## SnCdO<sub>2</sub> [No. 6], (010) slab
an ML model of the study of adsorption in HSE06 (starting from r2SCAN+rVV10's structures) results
adsorption energy of S by HSE06: 0.29 eV

## InGaAs (In content 31.25%)–GaAsSb (Sb content 18.75%) heterointerface, (110) orientation, at the in-plane lattice constant of InP
ML-HSE06 + SOC results
remark: this method failed a lab check
electron barrier from the first layer into the second: 0.14 eV

## RbP15 [P-1], O on P's site
ML-HSE results
remark: further charges may be stable
transition level above valence band (+1/0): 0.92 eV

## amorphous Si50Al44Y6 oxide
ML-r²SCAN results
remark: a learned potential made the glass
estimated gap with tail states: 4.57 eV